Estimated by a model fitted to DFT

Fm-3m DyH2(110) on P4/nmm ZrSiS(001) by ML-r2SCAN+rVV10 → interfacial work of separation 1.17 J m-2
tetragonal TaRu(101)/cubic silver bromide (100) by ML-r2SCAN+rVV10 (remark: this method failed a lab check: work of separation) → interfacial work of separation 1.69 J m-2
Cmcm Pd3Te2(010) on Pm-3m LuMg(110) by ML-r2SCAN+rVV10 → interfacial work of separation 2.83 J m-2
hexagonal titanium monoselenide (10-10)/CsCl-type TbMg(100) by ML-r2SCAN+rVV10 → interfacial work of separation 2.07 J m-2